an ML model of a learned potential predicts that 38.8Al$_2$O$_3$·20.7La$_2$O$_3$·27.6SiO$_2$·12.9Y$_2$O$_3$ glass has a ρ$_{mass}$ of 4.16 g/cm³.

an ML model of a learned potential predicts that As$_5$Sb$_{35}$Se$_{60}$ glass has a ρ$_{mass}$ of 5.09 g/cm³.